Machine-learning estimates, not calculations

With ML-estimated HSE06, we obtain for the first-neighbour pair formed by La substituting for Al and a single As atom replacing Al in α-Al2O3 an energy released by the reaction As_Al(+2) + La_Al(+1) → As_Al–La_Al(+3) of -0.17 eV.